Machine-learning estimates, not calculations

| Crystal | Method | Work per unit area to separate the interface into two free surfaces [J/m²] |
|---|---|---|
| orthorhombic Nb2C (100)/hexagonal TiB2 (10-11) | ML-estimated r2SCAN+rVV10 | 3.43 |
| cubic Nb3Au (100)/orthorhombic MoP2 (010) | ML-estimated r2SCAN+rVV10 | 3.6 |